Estimates for ideal, clean interfaces

Calculations on rhombohedral PtTe(0001) with a tetragonal In(110) overlayer with surrogate r²SCAN+rVV10 yield a work of separation (WoS) of 0.75 J/m2. With surrogate r²SCAN+rVV10, we obtain for Os(0001) deposited on HfSi₂(101) (C49 structure) (remark: this method has passed no lab check, and failed one on pairs that react) an interfacial cleavage energy of 3.97 J/m2. With surrogate r²SCAN+rVV10, we obtain for TaN(101̄0) [P6̄2m] with a tetragonal V₃B₂(110) overlayer a work of separation (WoS) of 5.1 J/m2. Calculations on Fm-3m ScSb(100) on P-6m2 MoP(0001) with surrogate r²SCAN+rVV10 yield a work of separation (WoS) of 3.2 J/m2. With surrogate r²SCAN+rVV10, we obtain for cubic Ge(111) with a cubic TbZn(110) overlayer (remark: this method failed a lab check: work of separation) a work of separation (WoS) of 2.18 J/m2. Calculations on hexagonal Zr₅Si₃(101̄0) with a monoclinic NbAs₂(201̄) overlayer with surrogate r²SCAN+rVV10 yield a work of separation (WoS) of 3.59 J/m2. With surrogate r²SCAN+rVV10, we obtain for hexagonal WN(101̄0) with a cubic LaNi₂(110) overlayer a work of separation (WoS) of 2.91 J/m2. With surrogate r²SCAN+rVV10, we obtain for Re(0001) deposited on Ta₃N₅(011) (pseudobrookite structure) (remark: this method failed its lab check) an interfacial cleavage energy of 2.07 J/m2. Calculations on tetragonal Hf₂Si(001) with an orthorhombic ZrPtGe(001) overlayer with surrogate r²SCAN+rVV10 yield a work of separation (WoS) of 4.11 J/m2. Calculations on hexagonal Li₃As(0001) with an orthorhombic CaAg(001) overlayer with surrogate r²SCAN+rVV10 (remark: this method failed a lab check: work of separation) yield a work of separation (WoS) of 0.89 J/m2. With surrogate r²SCAN+rVV10, we obtain for cubic HfO₂(110) with a tetragonal WSi₂(001) overlayer (remark: this method failed a lab check: work of separation) a work of separation (WoS) of 1.77 J/m2. Calculations on TiSi₂(021) [Cmcm] with a cubic LaMg₃(100) overlayer with surrogate r²SCAN+rVV10 yield a work of separation (WoS) of 2.22 J/m2. Calculations on Fm-3m SnTe(100) on P-421m BaSe3(001) with surrogate r²SCAN+rVV10 yield a work of separation (WoS) of 0.34 J/m2. With surrogate r²SCAN+rVV10, we obtain for Fm-3m Cu(100) on C2/m Lu2Si2O7(110) (remark: this method failed a lab check: work of separation) a work of separation (WoS) of 0.92 J/m2. With surrogate r²SCAN+rVV10, we obtain for P-3m1 SrMg2As2(10-11) on Fm-3m PbS(100) a work of separation (WoS) of 0.89 J/m2. Calculations on cubic Ar(110) with a cubic NbC(100) overlayer with surrogate r²SCAN+rVV10 (remark: this method failed a lab check: work of separation) yield a work of separation (WoS) of 0.23 J/m2.